interface of In₀.₁₈₇₅Al₀.₀₆₂₅Ga₀.₇₅As with Ga₀.₁₂₅Al₀.₈₇₅As grown on Ge(110) / ML-HSE06 + SOC (remark: this method failed a lab check) / electron barrier from the first layer into the second: 0.24 eV
(1 0 0)-oriented CsTl₃Sn₄TeSe₅ surface (P2₁, No. 4) / ML-r²SCAN+rVV10 / ionization energy: 4.40 eV
PuTaO₄ (P2/c, No. 13) / ML-r2SCAN meta-GGA / shear modulus: 67 GPa
(1 0 1)-oriented CuY₂TlO surface (P4/mmm, No. 123) / ML-r2SCAN meta-GGA / work function: 3.37 eV
K2Li2Ca2MgBr10 (R-3) / ML-r²SCAN+rVV10 / hole mass: 4.8 m_e
MgCd2ZnSe4 (I-4), Nb on Mg's site, in the growth that favours it most / ML-r²SCAN+rVV10 with HSE06 band edges (remark: further charges may be stable) / formation energy with Fermi level in mid gap: 1.22 eV
PbTiO₃ (P4mm, No. 99), point defect Ta_Ti / ML-DD-RSH-CAM (remark: further charges may be stable) / transition level above valence band (+1/0): 3.14 eV
Pb in Ag at 800 K / ML-r2SCAN meta-GGA / free energy of segregation to grain boundaries: -0.28 eV
Zr₃PdGa₃Ge₂ (P6̄2m, No. 189) / ML-r2SCAN meta-GGA / formation energy: -0.64 eV per atom
Ba0.5Sr0.5TiO3/Ca0.5Pb0.5Hf0.5Ti0.5O3 on SrTiO3(001) / an ML model of a dielectric-dependent hybrid + SOC (remark: this method failed a lab check) / hole barrier from the first layer into the second: -1.03 eV
I41md NbAs(103) on P63/mmc YCuO2(11-20) / ML-r²SCAN+rVV10 with HSE06 band edges (remark: this method failed a lab check) / electron barrier: 2.28 eV
MgBe₂Se₃ (Fdd2, No. 43) / ML-r2SCAN meta-GGA (remark: without LO-TO splitting) / highest zone-center phonon: 524 cm⁻¹
PbSe (Fm3̄m, No. 225), point defect N_Se, under the most favorable growth conditions for the defect / ML-r²SCAN+rVV10 with HSE06 band edges (remark: further charges may be stable) / formation energy with Fermi level in mid gap: 2.91 eV
film of NiGa on AlGaN₂ (101̄0) / ML-r2SCAN meta-GGA / interface energy: 1.62 J/m²
Sc₆Sn₄Te₈Se₃ (Cm, No. 8) / ML-r²SCAN+rVV10 / plasma frequency: 1.17 eV
Ca₆Mg₂In (P2₁, No. 4) / ML-r2SCAN meta-GGA / shear modulus: 12.2 GPa
amorphous Zr37Cu42P21 / ML-r2SCAN meta-GGA (remark: a learned potential made the glass) / formation energy: -0.56 eV/atom
interface of CaGe₀.₂₅Ti₀.₇₅O₃ with NaSbO₃ grown on LaAlO₃(001) / an ML model of a dielectric-dependent hybrid + SOC (remark: this method failed a lab check) / hole barrier from the first layer into the second: 1.00 eV
Ba₂CaPt₄In₃ (P4̄m2, No. 115) / ML-r2SCAN meta-GGA / formation energy: -0.82 eV per atom
Si₀.₆₂P₀.₃₈O₁.₆₂N₀.₃₈ glass / ML-r²SCAN+rVV10 (remark: a learned potential made the glass) / Young's modulus: 83 GPa
(0 0 1)-oriented InTaO₄ surface (Cmcm, No. 63) / ML-r2SCAN meta-GGA / surface energy: 1.00 J/m²
P-3m1 Ni2In3(01-11) on Pnnm CrB4(100) / ML-r²SCAN+rVV10 (remark: this method failed a lab check) / work of separation: 3.27 J/m²
LiLa₃GeS₇ (P6₃, No. 173), point defect Li_La / ML-r²SCAN with HSE06 band edges (remark: further charges may be stable) / transition level above valence band (0/-1): 0.69 eV
Ba₂BN₂F (Pnma, No. 62) / ML-r²SCAN+rVV10 / hole mass: 1.89 m_e